Machine-learning estimates for known or invented materials:

When K8VPbAl5 (C2/c) is calculated with ML-r²SCAN+rVV10, the predicted minimum direct band gap with spin-orbit coupling is 0.45 eV.
When La8CrW7N24 (P-1) is calculated with ML-HSE06, the predicted minimum direct band gap with spin-orbit coupling is 1.66 eV.
When BiScS3 (P21/m) is calculated with ML-HSE06, the predicted minimum direct band gap with spin-orbit coupling is 1.73 eV.
We ran ML-r2SCAN on KTa(AsO4)2 (C2/m) and found that its predicted minimum direct band gap with spin-orbit coupling is 3.61 eV.
When Si13H13F2BrN2 (P-1) is calculated with ML-r²SCAN+rVV10, the predicted minimum direct band gap with spin-orbit coupling is 2.49 eV.
When Na3Tl3CaBr8 (R-3m) is calculated with ML-HSE06, the predicted minimum direct band gap with spin-orbit coupling is 3.77 eV.
When ZnN2 (P43212) is calculated with ML-r²SCAN+rVV10, the predicted minimum direct band gap with spin-orbit coupling is 2.72 eV.
We ran ML-HSE06 on B4COCl6 (R3m) and found that its predicted minimum direct band gap with spin-orbit coupling is 5.40 eV.
We ran ML-HSE06 on Ti4Mn3SnF24 (P3221) and found that its predicted minimum direct band gap with spin-orbit coupling is 2.85 eV.
When Rb2Ba(TeO3)2 (R-3m) is calculated with ML-HSE06, the predicted minimum direct band gap with spin-orbit coupling is 4.92 eV.
When Ca3BS4 (C2) is calculated with ML-r²SCAN+rVV10, the predicted minimum direct band gap with spin-orbit coupling is 1.32 eV.
When Rb3Na3NiBr8 (R-3m) is calculated with ML-r²SCAN+rVV10, the predicted minimum direct band gap with spin-orbit coupling is 2.65 eV.
We ran ML-r2SCAN on CuAsS2 (C2/c) and found that its predicted minimum direct band gap with spin-orbit coupling is 1.13 eV.
When CsTlO (C2/m) is calculated with ML-GW (G₀W₀@HSE06), the predicted minimum direct band gap with spin-orbit coupling is 2.99 eV.
When Ca2LaPaS6 (R3) is calculated with ML-HSE06, the predicted minimum direct band gap with spin-orbit coupling is 3.20 eV.
We ran ML-r²SCAN+rVV10 on Ag5NaBr6 (C2/m) and found that its predicted minimum direct band gap with spin-orbit coupling is 1.75 eV.
When YN (P63mc) is calculated with ML-HSE06, the predicted minimum direct band gap with spin-orbit coupling is 2.89 eV.
We ran ML-GW (G₀W₀@r²SCAN) on K3Rb3CaMg2Bi4 (C2/m) and found that its predicted minimum direct band gap with spin-orbit coupling is 0.85 eV.
We ran ML-r²SCAN+rVV10 on RbSbS2 (R-3m) and found that its predicted minimum direct band gap with spin-orbit coupling is 1.48 eV.
When CrTeBr (P3m1) is calculated with ML-r²SCAN+rVV10, the predicted minimum direct band gap with spin-orbit coupling is 1.29 eV.
We ran ML-r2SCAN on Na4ThMo4O16 (I41/a) and found that its predicted minimum direct band gap with spin-orbit coupling is 4.33 eV.
When Ba4Sr2Te3O12 (P21/m) is calculated with ML-r²SCAN+rVV10, the predicted minimum direct band gap with spin-orbit coupling is 3.02 eV.
We ran ML-r²SCAN+rVV10 on K3Sc2Tl2Zn10In3Te20 (R3m) and found that its predicted minimum direct band gap with spin-orbit coupling is 0.98 eV.
When Cs2SnCd2Te4 (C2/m) is calculated with ML-HSE06, the predicted minimum direct band gap with spin-orbit coupling is 1.78 eV.
We ran ML-r²SCAN+rVV10 on Li2LaBiSe4 (P2/m) and found that its predicted minimum direct band gap with spin-orbit coupling is 1.57 eV.
We ran ML-HSE06 on BaPdO5 (Imm2) and found that its predicted minimum direct band gap with spin-orbit coupling is 2.24 eV.
We ran ML-HSE06 on SnH3TcCl3 (Pmc21) and found that its predicted minimum direct band gap with spin-orbit coupling is 2.12 eV.
When ordered Cd0.5Hg0.5Te (P-4m2) is calculated with ML-HSE06, the predicted minimum direct band gap with spin-orbit coupling is 0.42 eV.
When ordered RbSnI0.5Br2.5 (Amm2) is calculated with ML-r²SCAN+rVV10, the predicted minimum direct band gap with spin-orbit coupling is 0.66 eV.
When SrY3GeO5 (C2/m) is calculated with ML-GW (G₀W₀@r²SCAN), the predicted minimum direct band gap with spin-orbit coupling is 2.03 eV.
We ran ML-GW (G₀W₀@r²SCAN) on Sr3Ga4O9 (P-1) and found that its predicted minimum direct band gap with spin-orbit coupling is 5.63 eV.
We ran ML-HSE06 on Cs2C2Te (R-3m) and found that its predicted minimum direct band gap with spin-orbit coupling is 2.79 eV.